Machine-learning estimates, not calculations

At the estimated HSE06 level, a complex of a Cu atom occupying an Al site and Ti on the Al site in sapphire (Al2O3) (remark: shallow levels aren't counted) shows a transition level above valence band (-2/-3) of 7.28 eV.
At the ML-estimated HSE06 level, the nearest-neighbour configuration of a single Zn interstitial and an extra H atom between lattice sites in zincite (ZnO) (remark: shallow levels aren't counted) shows a +3/+1 level relative to the VBM of 2.21 eV.